ZnMgSe₂ in Pmn2₁, As at the Se position (As_Se) by an ML model of the study of a defect (r2SCAN+rVV10, against HSE06's band edges) (remark: further charges may be stable) -> mid-gap defect formation energy in the most favourable chemical-potential limit 0.92 eV
CsBrO₄ (caesium perbromate) in I4₁/amd, O interstitial (Oᵢ), growth conditions giving the lowest defect formation energy by ML-r2SCAN with HSE06 band edges (remark: further charges may be stable) -> defect formation energy at mid-gap 2.24 eV
amorphous Hf74Pb17Sc9 oxide by ML-r2SCAN with HSE06's shift (remark: a learned potential made the glass; this method failed a lab check) -> estimated Tauc band gap 4.17 eV
a-SiO₂/a-HfO₂ interface with Li–Zr oxide interlayer (cation ratio 75:25) by ML-r2SCAN meta-GGA (remark: a learned potential made the glass; this method failed a lab check; the HfO2 is largely crystalline) -> ΔVth -0.739 V
Zn₂YPN₄ in I4̄2m by ML-HSE06 hybrid DFT -> ion-clamped dielectric constant 5.41
ScNa₂B₃CN₂ in P1 by ML-r2SCAN+rVV10 -> estimated VBM–CBM gap 0.00 eV
Sc₂Si₄O₁₁ in C2/c, vacant O site (Va_O) by ML-DD-RSH-CAM (remark: further charges may be stable) -> charge-state transition level (1+/0) referenced to the VBM 5.07 eV
Mg solute in W at 800 K by ML-r2SCAN meta-GGA -> Gibbs energy of GB segregation -0.74 eV
ErAu on c-BN(001) by ML-r2SCAN with HSE06 band edges (remark: this method failed a lab check; 4f levels left out) -> n-SBH 3.26 eV
BiPdLi in F4̄3m by ML-r2SCAN+rVV10 -> plasma frequency 6.85 eV
V(110) on YF₃(111) (β-YF3 structure) by ML-r2SCAN+rVV10 (remark: this method failed a lab check) -> work of separation W_sep 1.09 J m⁻²
BiCsGeO₄ (100) in P2₁/m by ML-RPBE -> RPBE adsorption energy of O 3.33 eV
TaGdBa₃S₄O₄ in C2/m by ML-DFT (PBEsol) -> ion-clamped dielectric constant 5.54
ZrNiGa5 in P4/mmm by ML-r2SCAN meta-GGA -> formation energy per atom -0.41 eV/atom
amorphous zinc germanium yttrium hafnium oxide (Zn₀.₈₂Ge₀.₀₈Y₀.₀₇Hf₀.₀₃O₁.₁₄₅) by ML-r2SCAN+rVV10 (remark: a learned potential made the glass) -> E-modulus 92 GPa
MgMoO4 in P2/c by ML-r2SCANh -> ion-clamped dielectric constant 4.28